Estimated by a model fitted to DFT

tetragonal Ba2ZnN2(001) deposited on cubic InP(100) by ML-predicted r²SCAN+rVV10 => work of separation 1.42 J/m²
hexagonal V2AlC(0001) deposited on hexagonal LaCu2(0001) by ML-predicted r²SCAN+rVV10 => work of separation 3.78 J/m²
cubic VN(100) deposited on α-MoB(001) by ML-predicted r²SCAN+rVV10 => work of separation 2.77 J/m²
β-Mo2N(001) deposited on tetragonal Ba2ZrO4(001) by ML-predicted r²SCAN+rVV10 (remark: this method failed a lab check: work of separation) => work of separation 1.09 J/m²